In place of calculations or measurements, all entries below give a machine-learned model's estimate of what the named method would yield. Some random noise has been added.

ML-predicted HSE06 incremental interstitial binding energy for the complex formed when the Au interstitial joins the vacancy-centred BiV cluster in silicon (remark: all defects neutral): 4.6 eV.
Question: For a hafnium–tin defect pair (Hf_Si–Sn_Si) in diamond cubic silicon, what is the binding energy (positive if they attract) (between neutral defects) in ML-predicted HSE06? Answer: 0.77 eV.
Our ML-predicted HSE06 estimate of the association energy (positive = bound) for neutral defects for Ba on Si's site next to interstitial Au in diamond cubic Si (Fd-3m) is 2.5 eV.
When a complex of Al at an interstitial site and a substitutional Cl dopant in diamond cubic elemental silicon (No. 227) is treated with ML-predicted HSE06, the complex binding energy (positive means attraction) for neutral defects is 3.3 eV.
ML-predicted HSE06 predicts the interstitial trapping energy for a monovacancy with three Sn substituted in its first shell in silicon with one Ni atom in an interstitial position attached (remark: all defects neutral) to be 1.2 eV.
Within the ML-predicted HSE06 approximation, the incremental interstitial binding energy for an interstitial Li atom held at a complex of one vacancy and three Te on adjoining lattice sites in silicon-I (remark: all defects neutral) takes the value about 1.0 eV.
